Calculated results with some random noise added

[approximate HSE06] AlN, magnesium-for-aluminum substitution paired with a magnesium-for-aluminum substitution: binding energy for Mg_Al′ + Mg_Al′ -> (Mg_Al-Mg_Al)′′ (> 0 is attractive) = -0.37 eV
[approximate HSE06] HfZrO4 [Pc, no. 7], tungsten-for-hafnium substitution paired with interstitial oxygen, ordered alloy structure: binding energy for W_Hf× + O_i′′ -> (W_Hf-O_i)′′ (> 0 is attractive) = 0.39 eV
[approximate r²SCAN] Ge, v_Ge-mediated Se_Ge diffusion, q = -2: ΔEm for 3D migration = 1.05 eV
[approximate HSE06] monoclinic ZrO2 [P21/c], Ca on Zr's site next to Ca on Zr's site (remark: the host may rearrange around Ca_Zr–Ca_Zr(-2); the host may rearrange around Ca_Zr(0)): binding energy for Ca_Zr′′ + Ca_Zr× -> (Ca_Zr-Ca_Zr)′′ (> 0 is attractive) = 0.94 eV